Machine-learning estimates, not calculations

Q: What does ML-estimated HSE06 give for Fe on Ga's site next to Y on Ga's site in wurtzite GaN (P63mc)?
A: The pairing energy (positive means attraction) for Fe_Ga′ + Y_Ga× → (Fe_Ga–Y_Ga)′ is 0.13 eV.

Task: estimate the ML-estimated HSE06 result for the Va_Ga-Ca_Ga associate in beta-Ga2O3 (C2/m, no. 12).
Answer: pairing energy (positive means attraction) for Fermi level at the host's own trapped hole's level 1.59 eV

Task: estimate the estimated HSE06 result for the Li_i-O_Si associate in diamond cubic Si (Fd-3m, no. 227).
Answer: pairing energy (positive means attraction) for O_Si× + Li_i• → (O_Si–Li_i)• 0.9 eV

Q: What does estimated HSE06 give for the C_i-Hf_Si associate in α-quartz O2Si?
A: The pairing energy (positive means attraction) for Hf_Si× + C_i′ → (Hf_Si–C_i)′ is 1.09 eV.

Q: What does estimated HSE06 give for N on Ge's site next to Te on Ge's site in diamond-cubic Ge (Fd-3m)?
A: The pairing energy (positive means attraction) for N_Ge′ + Te_Ge•• → (N_Ge–Te_Ge)• is 1.77 eV.

Task: estimate the surrogate HSE06 result for the Li_i-Hf_Al associate in sapphire (Al2O3).
Answer: pairing energy (positive means attraction) for Hf_Al× + Li_i′ → (Hf_Al–Li_i)′ 2.26 eV

Task: estimate the ML-predicted HSE06 result for the N_O-Ca_Hf associate in ferroelectric orthorhombic HfO2.
Answer: pairing energy (positive means attraction) for neutral defects 2.41 eV

Task: estimate the surrogate HSE06 result for Ga on C's site next to interstitial K in 4H-SiC (P63mc).
Answer: pairing energy (positive means attraction) for Ga_C× + K_i• → (Ga_C–K_i)• 0.43 eV

Q: What does ML-predicted HSE06 give for the Cu_i-Va_In associate in zinc-blende InP (F-43m, no. 216)?
A: The pairing energy (positive means attraction) for Va_In× + Cu_i• → (Va_In–Cu_i)• is 0.73 eV.

Task: estimate the surrogate HSE06 result for the C_i-Ta_Zr associate in monoclinic O2Zr (P21/c, no. 14).
Answer: pairing energy (positive means attraction) for Fermi level in the middle of the gap -0.46 eV

Task: estimate the ML-predicted HSE06 result for the Ti_Al-Fe_Al associate in wurtzite AlN.
Answer: pairing energy (positive means attraction) for Fe_Al′ + Ti_Al′ → (Fe_Al–Ti_Al)′′ -0.17 eV

Q: What does surrogate HSE06 give for the Ca_B-C_B associate in c-BN?
A: The pairing energy (positive means attraction) for C_B• + Ca_B× → (C_B–Ca_B)• is 0.82 eV.

Q: What does ML-HSE06 give for the Si_O-O_Hf associate in ordered Hf0.5Zr0.5O2 (Pc, no. 7) (atomically ordered alloy)?
A: The pairing energy (positive means attraction) for O_Hf× + Si_O•••••• → (O_Hf–Si_O)•••••• is 3.4 eV.

Q: What does estimated HSE06 give for the Ta_In-Li_Zn associate in GaInO4Zn (P2/m, no. 10) (atomically ordered alloy)?
A: The pairing energy (positive means attraction) for Fermi level at the valence band maximum is -0.05 eV.

Q: What does surrogate HSE06 give for the Zr_Si-K_Si associate in β-N4Si3?
A: The pairing energy (positive means attraction) for K_Si′′′ + Zr_Si× → (K_Si–Zr_Si)′′′ is 0.41 eV.

Task: estimate the ML-predicted HSE06 result for the H_i-Sr_Ga associate in zinc-blende AsGa.
Answer: pairing energy (positive means attraction) for Sr_Ga′ + H_i• → (Sr_Ga–H_i)× 0.89 eV